Properties predicted by machine learning for possibly hypothetical materials (not first-principles results):

ML-r2SCAN run on Ni2Au6Bi (space group C2/m) finished: estimated band gap = 0.00 eV
ML-r2SCAN+rVV10 run on Rb4Ba2CeNpS8 (space group C2/c), (100) surface finished: ionization energy = 3.17 eV
ML-r2SCAN+rVV10 run on MgAu (100) (Pm-3m)/zinc oxide (11-20) (P63mc) stack (remark: this method failed a lab check) finished: work of separation = 1.84 J/m²
ML-r2SCAN and HSE06 run on Al5P3S3 (space group Pmm2) finished: static permittivity = 8.1